Task: estimate the ML-r2SCAN+U+rVV10 shifted to the HSE06 gap result for As1 H8 N2 O8 P2 (space group P4bm).
Answer: refractive index for 589 nm light polarised parallel to the c-axis 1.6

Task: estimate the ML-r2SCAN shifted to the HSE06 gap result for B2 O5 Pb2 (space group P2$_{1}$2$_{1}$2$_{1}$).
Answer: refractive index for 589 nm light polarised parallel to the c-axis 2.1

Task: estimate the ML-r2SCAN+rVV10 shifted to the HSE06 gap result for CsTl2NbSe4 (space group P-4m2).
Answer: refractive index for 589 nm light polarised parallel to the c-axis 2.7

Task: estimate the ML-r2SCAN+rVV10 shifted to the HSE06 gap result for C8H12TaN2O4S (space group Pmc21).
Answer: refractive index for 589 nm light polarised parallel to the c-axis 1.8

Task: estimate the ML-r2SCAN+U shifted to the HSE06 gap result for Gd5 Mo2 O12 (space group C2/m).
Answer: refractive index for 589 nm light polarised parallel to the c-axis 2.3

Q: What does ML-r2SCAN shifted to the HSE06 gap give for KMg3ZnP3 (space group Pmm2)?
A: The refractive index for 589 nm light polarised parallel to the c-axis is 2.9.

Q: What does ML-r2SCAN shifted to the HSE06 gap give for Ac1 Ag1 H8 Te2 (space group I$\bar{4}$)?
A: The refractive index for 589 nm light polarised parallel to the c-axis is 2.3.

Q: What does ML-r2SCAN+rVV10 shifted to the HSE06 gap give for Cl5 K1 Sr1 Tl2 (space group Immm)?
A: The refractive index for 589 nm light polarised parallel to the c-axis is 1.8.

Q: What does ML-r2SCAN shifted to the HSE06 gap give for O3 Tb1 Y1 (space group C2/c)?
A: The refractive index for 589 nm light polarised parallel to the c-axis is 1.9.

Task: estimate the ML-r2SCAN shifted to the HSE06 gap result for Br1 F1 O1 Sn2 (space group P2/c).
Answer: refractive index for 589 nm light polarised parallel to the c-axis 2.4

Task: estimate the ML-r2SCAN shifted to the HSE06 gap result for Ba1 Ge2 O5 (space group Pnma).
Answer: refractive index for 589 nm light polarised parallel to the c-axis 1.8

Task: estimate the ML-r2SCAN+rVV10 shifted to the HSE06 gap result for Cs3FeS3 (space group Cmce).
Answer: refractive index for 589 nm light polarised parallel to the c-axis 2.1

Task: estimate the ML-r2SCAN+U shifted to the HSE06 gap result for Bi1 F16 Ni4 U1 (space group P2$_{1}$).
Answer: refractive index for 589 nm light polarised parallel to the c-axis 1.7

Task: estimate the ML-r2SCAN shifted to the HSE06 gap result for Cl2 Li5 N1 (space group Immm).
Answer: refractive index for 589 nm light polarised parallel to the c-axis 1.8

Task: estimate the ML-r2SCAN shifted to the HSE06 gap + spin-orbit coupling result for O6 S2 Ti1 (space group Ccce).
Answer: refractive index for 589 nm light polarised parallel to the c-axis 2.2

Task: estimate the ML-r2SCAN+U+rVV10 shifted to the HSE06 gap result for Cl2 N1 Ni1 (space group C2/m).
Answer: refractive index for 589 nm light polarised parallel to the c-axis 1.8

Q: What does ML-r2SCAN+rVV10 shifted to the HSE06 gap give for Ge3Mo3Se16 (space group Cc)?
A: The refractive index for 589 nm light polarised parallel to the c-axis is 3.3.

Q: What does ML-r2SCAN shifted to the HSE06 gap give for Mg3N2 (space group R-3c)?
A: The refractive index for 589 nm light polarised parallel to the c-axis is 2.4.

Task: estimate the ML-r2SCAN shifted to the HSE06 gap result for F6 Np1 Rb1 (space group R$\bar{3}$).
Answer: refractive index for 589 nm light polarised parallel to the c-axis 1.5

Task: estimate the ML-r2SCAN+rVV10 shifted to the HSE06 gap result for Cl4 Ga1 Na1 (space group P$\bar{4}$).
Answer: refractive index for 589 nm light polarised parallel to the c-axis 1.7

Q: What does ML-r2SCAN shifted to the HSE06 gap give for O4 Te1 V1 (space group I4$_{1}$md)?
A: The refractive index for 589 nm light polarised parallel to the c-axis is 2.5.

Task: estimate the ML-r2SCAN+rVV10 shifted to the HSE06 gap result for Ce1 Cs1 Se2 (space group R$\bar{3}$m).
Answer: refractive index for 589 nm light polarised parallel to the c-axis 2.1

Task: estimate the ML-r2SCAN+rVV10 shifted to the HSE06 gap result for Se2 Tl2 (space group Pbam).
Answer: refractive index for 589 nm light polarised parallel to the c-axis 4.1

Task: estimate the ML-r2SCAN+U shifted to the HSE06 gap result for Gd3 O7 W1 (space group P2$_{1}$2$_{1}$2$_{1}$).
Answer: refractive index for 589 nm light polarised parallel to the c-axis 2.3

Q: What does ML-r2SCAN shifted to the HSE06 gap give for SrCrPdO6 (space group P312)?
A: The refractive index for 589 nm light polarised parallel to the c-axis is 2.7.

Q: What does ML-r2SCAN+rVV10 shifted to the HSE06 gap give for Co1 O2 Po1 Rb5 (space group P4/mmm)?
A: The refractive index for 589 nm light polarised parallel to the c-axis is 2.0.

Task: estimate the ML-r2SCAN shifted to the HSE06 gap result for Cu1 F6 Mg2 (space group I4/mmm).
Answer: refractive index for 589 nm light polarised parallel to the c-axis 1.4

Task: estimate the ML-r2SCAN+U shifted to the HSE06 gap result for Cr2 Mn1 O8 Te1 (space group Cmmm).
Answer: refractive index for 589 nm light polarised parallel to the c-axis 2.6

Task: estimate the ML-r2SCAN shifted to the HSE06 gap result for Al2 F6 O4 Si1 Sr1 (space group P4mm).
Answer: refractive index for 589 nm light polarised parallel to the c-axis 1.5

Q: What does ML-r2SCAN+rVV10 shifted to the HSE06 gap give for Br2 Hf1 I4 Rb2 (space group I4/mmm)?
A: The refractive index for 589 nm light polarised parallel to the c-axis is 2.1.

Task: estimate the ML-r2SCAN shifted to the HSE06 gap + spin-orbit coupling result for Ag1 Bi1 Mo2 O11 Si3 (space group R$\bar{3}$).
Answer: refractive index for 589 nm light polarised parallel to the c-axis 2.1

Q: What does ML-r2SCAN+rVV10 shifted to the HSE06 gap give for CsBrCl (space group I4/mmm)?
A: The refractive index for 589 nm light polarised parallel to the c-axis is 2.8.